Estimates for ideal, clean interfaces

Al (001) on top of VC (001) (rock salt structure); surrogate r2SCAN+rVV10 (remark: this method has passed no lab check, and failed one on pairs that react); work of separation 1.78 J/m2
Mg (0001) (P63/mmc) deposited on AlInP2 (001) (P-4m2) [zincblende (100)]; surrogate r2SCAN+rVV10 (remark: this method failed a lab check: work of separation); work of separation 1.12 J/m2
P6/mmm LaGa2(0001) on Pm-3n Cr3Si(111); surrogate r2SCAN+rVV10; work of separation 3.79 J/m2
ZrW2 (110) (Fd-3m) deposited on SiC2N4 (110) (Pn-3m); surrogate r2SCAN+rVV10 (remark: this method failed a lab check: work of separation); work of separation 1.92 J/m2
C2/c LaNbO4(110) on P63/mmc InGaO3(0001); surrogate r2SCAN+rVV10; work of separation 1.59 J/m2
Fm-3m Pt(111) on Fm-3m SrO(100); surrogate r2SCAN+rVV10 (remark: this method failed a lab check: work of separation); work of separation 1.18 J/m2
Pa-3 CuS2(110) on Fd-3m CoAl2O4(110); surrogate r2SCAN+rVV10 (remark: this method failed a lab check: work of separation); work of separation 1.26 J/m2
LiC (011) (Immm) deposited on NaI (100) (Fm-3m); surrogate r2SCAN+rVV10; work of separation 0.27 J/m2
P63/mcm Zr5Al3C(0001) on F-43m BeTe(111)B; surrogate r2SCAN+rVV10 (remark: this method failed a lab check: work of separation); work of separation 2.33 J/m2
Rb2HgO2 (110) (I4/mmm) deposited on KInTe2 (100) (I4/mcm); surrogate r2SCAN+rVV10; work of separation 0.24 J/m2
In (001) (I4/mmm) deposited on V3B4 (001) (Immm); surrogate r2SCAN+rVV10; work of separation 3.1 J/m2
TiC (100) (Fm-3m) deposited on Ta2GaC (0001) (P63/mmc); surrogate r2SCAN+rVV10; work of separation 4.33 J/m2
C2/m Hf2Te(001) on Fm-3m Pt(110); surrogate r2SCAN+rVV10; work of separation 3.31 J/m2
CaCN2 (01-12) (R-3m) deposited on B6O (0001) (R-3m); surrogate r2SCAN+rVV10; work of separation 1.3 J/m2
Pb (111) (Fm-3m) deposited on Y2Si2O7 (010) (C2/m); surrogate r2SCAN+rVV10 (remark: this method failed a lab check: work of separation); work of separation 0.72 J/m2
PbF2 (110) (Fm-3m) deposited on C (111) (Fd-3m); surrogate r2SCAN+rVV10; work of separation 0.52 J/m2